- Ca6TiGe5O18 [C2]: ML-r2SCAN+rVV10 predicted band gap 3.91 eV
- AgNi4F8 [F-43m]: ML-r2SCAN predicted band gap 0.00 eV
- Mg2FeAl [Cmcm]: ML-r2SCAN predicted band gap 0.00 eV
- Ta24Se7Bi [Fmmm]: ML-r2SCAN predicted band gap 0.00 eV
- Ti2Mn10Ge5Mo3N5 [P-3m1]: ML-r2SCAN predicted band gap 0.00 eV
- TaNb2Sn [P-4m2]: ML-r2SCAN predicted band gap 0.00 eV
- CaTiZn13In6 [Immm]: ML-r2SCAN predicted band gap 0.00 eV
- Y8Ag2Ga [C2/m]: ML-r2SCAN predicted band gap 0.00 eV